Learned estimates of DFT results for real and hypothetical materials

1. monoclinic La2Si2O7(001)/trigonal InSiTe3(0001): ML-r2SCAN+rVV10 interface dipole potential 0.02 eV
2. TlPO2F2 (space group Cmcm): ML-r2SCAN+rVV10 shifted to the HSE06 gap absorption coefficient at 589 nm from direct transitions 0.0 per μm
3. trigonal Sr3Ge6O9N4 (space group P3): ML-r2SCAN second-order elastic constant C33 121 GPa
4. triclinic C6H10CsCl2O6Se (space group P-1): ML-r2SCAN+rVV10 shifted to the HSE06 gap absorption coefficient at 589 nm from direct transitions 0.0 per μm